About these data: all values are estimated by a machine-learned model of the named method and are neither calculated nor measured. Some random noise has been added.

According to estimated r2SCAN, the bulk-to-interface transfer energy (dopant energy at the best interface site minus that in the semiconductor) for an extra Ag atom between lattice sites at the Ge(001) face beneath a layer of amorphous Tm0.9Zn0.1O1.45 (remark: an idealized interface; a learned potential made the glass) equals -2.34 eV.
Within estimated r2SCAN, the dopant segregation energy (positive if the dopant prefers the semiconductor interior to every interface site) for a single In atom replacing Ge sitting between the Ru film and the Ge(110) surface (remark: an idealized interface) comes to -1.0 eV.
This section concerns a single As atom replacing Si at the junction of Mo3Si and SiGe(110) (remark: an idealized interface), whose segregation energy (final minus initial energy as the dopant leaves the semiconductor interior for the best interface site) in estimated r2SCAN is -0.6 eV.
For a vacancy decorated with two Se and two N on adjacent substitutional sites in germanium, we find the estimated HSE06 cluster binding energy (isolated neutral vacancy and dopants minus the neutral cluster) to be 7.8 eV.
Applied to the dopant-decorated vacancy S3SiV in Ge, estimated HSE06 gives the total complex binding energy (summed formation energies of the neutral constituents minus that of the neutral cluster) as 6.4 eV.
With exchange and correlation described by estimated r2SCAN, the dopant segregation energy (best interface site relative to the semiconductor interior, negative if the interface is preferred) for the Ti interstitial at an interface site in the Pt2Ge (Fe2P type)/Ge(111) stack (remark: an idealized interface) is about -3.44 eV.
Note on the first-neighbour pair formed by Au at an interstitial site and an extra B atom between lattice sites in monoclinic HfO2: pair binding strength (energy by which the neutral pair lies below its separate neutral constituents) with estimated HSE06 is 2.62 eV.
